ML estimates (not calculations):

ML-r2SCAN run on trigonal SnSe₂O₈ (No. 147) finished: shear modulus = 20.1 GPa
ML-r2SCAN run on tetragonal GaNi₂Li (No. 139) finished: shear modulus = 66 GPa
ML-r2SCAN+rVV10 run on rhombohedral Be₃Mg₂Si₅N₁₀ (No. 166) finished: shear modulus = 177 GPa
ML-r2SCAN+rVV10 run on Cs3RbI4 (R-3m) finished: shear modulus = 5.2 GPa